Rough figures, taken from calculations and perturbed at random

Compound; Space group; System; Method; Remark; Result
diamond-cubic Ge; -; Ga_Ge-Si_Ge pair; approximate HSE06; -; binding energy for all-neutral constituents -0.53 eV
wurtzite GaN; P63mc; 1NN complex of Cd substituting for Ga with the Fe_Ga substitutional defect; approximate HSE06; -; charge-neutral pair binding energy 0.24 eV
Hf0.5Zr0.5O2 in hafnia's polar orthorhombic form, with Hf and Zr in alternate (001) planes; -; C_O-Y_Hf pair; approximate HSE06; -; E_B (neutral) 3.28 eV
monoclinic ZrO2; -; Sc in place of one Zr atom beside a Ge atom occupying a Zr site; approximate HSE06; -; binding energy (positive if they attract) (Fermi level at mid-gap) 0.2 eV
Si-I; -; Au at a Si site paired with a H_i interstitial; approximate HSE06; -; charge-neutral pair binding energy 1.67 eV
β-Ga2O3; -; F_O-S_O pair; approximate HSE06; -; binding energy (positive if they attract) (F_O(+1) + S_O(0) → F_O–S_O(+1)) 0.18 eV
4H-SiC; -; Cl on C's site next to Si on C's site; approximate HSE06; -; pair binding energy (Cl_C(0) + Si_C(0) → Cl_C–Si_C(0)) -0.39 eV
monoclinic HfO2; -; extra Cu atom between lattice sites with the C_O substitutional defect as its nearest neighbour; approximate HSE06; "the host may rearrange around C_O–Cu_i(-3); a level of C_O–Cu_i may be missing"; energy gain upon C_O(-2) + Cu_i(-1) → C_O–Cu_i(-3) 0.77 eV
wurtzite AlN; -; nearest-neighbor pair of a H_i interstitial and a vacancy on the aluminum site; approximate HSE06; v_Al can rearrange into a lower defect; binding energy for v_Al(0) + H_i(+1) → v_Al–H_i(+1) 2.28 eV